Surrogate-model predictions

Im-3m Ta(110) on P63/mmc V2AlC(10-10); ML-r²SCAN+rVV10; work of interfacial separation 3.63 J/m2
P-3m1 Co2AlSi2(0001) on R-3m PdCoO2(01-12); ML-r²SCAN+rVV10; work of interfacial separation 2.25 J/m2
Im-3m Nb(110) on C2/m HgCdO2(100); ML-r²SCAN+rVV10 (remark: this method failed a lab check: work of separation); work of interfacial separation 3.66 J/m2
monoclinic HfZrO4(001) [ferroelectric hafnia (100)] grown on cubic ZrO2(110); ML-r²SCAN+rVV10; work of interfacial separation 1.98 J/m2
hexagonal ScB2(0001) grown on trigonal Ta2C(01-11); ML-r²SCAN+rVV10; work of interfacial separation 5.31 J/m2
bcc Cr(110) grown on cubic C(100); ML-r²SCAN+rVV10 (remark: this method failed a lab check: work of separation); work of interfacial separation 5.14 J/m2
rhombohedral RbNdS2(0001) grown on trigonal SrZn2P2(0001); ML-r²SCAN+rVV10; work of interfacial separation 0.33 J/m2
WC-type MoP(10-10) grown on TiO2(100) (P4_2/mnm); ML-r²SCAN+rVV10 (remark: this method failed a lab check: work of separation); work of interfacial separation 0.69 J/m2